Machine-learning estimates, not calculations

| compound | functional | work of separation [J/m2] |
|---|---|---|
| hexagonal chromium aluminum carbide (10$\bar{1}$0) covered by face-centered cubic silver(110) | ML-estimated r2SCAN+rVV10 | 1.74 |